About these data: all values are estimated by a machine-learned model of the named method and are neither calculated nor measured. Some random noise has been added.

Estimated association energy for neutral pair from neutral constituents (energy cost of separating the pair) for a silver–hydrogen defect pair ($\mathrm{Ag_{i}}$–$\mathrm{H_{i}}$) in Hf1 O4 Zr1 (Pc, an ordered alloy) (estimated DFT-HSE06): about 0.76 eV.
Turning to one silver atom in an interstitial position added to a vacancy whose nearest neighbours include two Ga in diamond cubic silicon, the estimated DFT-HSE06 capture energy (drop in energy on adding one neutral interstitial to the neutral cluster) amounts to 3.73 eV.
Within estimated DFT-HSE06, the pair binding energy (neutral pair from neutral constituents, energy cost of separating the pair) for a defect pair of indium on the zinc site and an interstitial zirconium atom (In_Zn–Zr_i) in cubic zinc telluride comes to about 0.8 eV.
The short answer is that the estimated DFT-HSE06 binding energy E_b (positive = bound) for neutral pair from neutral constituents for a N dopant on an O site paired with a C interstitial in ordered Hf0.5Zr0.5O2 (Pc, ordered alloy structure) is about 2.47 eV.
Within estimated DFT-HSE06, the incremental interstitial binding energy for the Hf_i defect bound to a monovacancy with four N substituted in its first shell in diamond cubic Si (remark: all defects neutral) comes to 1.2 eV.
